Please note that all values here are machine-learned estimates of the indicated method's results, not actual calculations or measurements. Some random noise has been added.

Turning to ScB2(10-11) (aluminium diboride structure) covered first with B impurities at 4.8e14 cm⁻² and then with RuAl(110) (remark: not checked against measurements), the surrogate r2SCAN interfacial work of separation amounts to 3.4 J/m2.
The entry for Pb(001) on FeSi-type RhSi(110) with 7.0e14 atoms/cm² of Cl where the two meet (remark: not checked against measurements) records the surrogate r2SCAN separation energy per unit area (after relaxation, impurity kept on the side that minimizes the energy) as about 0.31 J/m².
Method: surrogate HSE06; property: overall cluster binding energy (all species neutral, positive when more stable than the fully separated parts); structure: the vacancy-centred Sb2NV cluster in Ge (Fd-3m); value: 4.8 eV.
Turning to WSe2 (P63/mmc) containing one F atom in an interstitial position and one H atom in an interstitial position as nearest neighbours, the surrogate HSE06 neutral complex binding energy amounts to 1.55 eV.
We report the surrogate HSE06 neutral-pair binding energy (positive when the pair is more stable than its separate neutral parts) for the nearest-neighbour configuration of the Zr_i defect and Nb at an interstitial site in Ge (Fd-3m) as 2.0 eV.
Using surrogate HSE06, we find that the neutral binding energy (referenced to the two isolated neutral defects, positive if pairing is favoured) for the nearest-neighbour configuration of a single Ag interstitial and Te substituting for P in zinc-blende GaP is 0.2 eV.
What does surrogate HSE06 give for the complex binding energy (sum of the two neutral formation energies minus that of the neutral pair) of the nearest-neighbour configuration of the Co interstitial and Fe occupying one Si site in SiGe? 1.63 eV.
With surrogate HSE06, the pair binding energy (neutral charge states, negative if unbound) for Mg occupying one Zn site with Ti at an interstitial site as its nearest neighbour in ZnS is about 1.0 eV.
In this work, the binding energy of the added interstitial for interstitial B trapped by the Al2V complex in Si (remark: all defects neutral) at the surrogate HSE06 level is 5.53 eV.
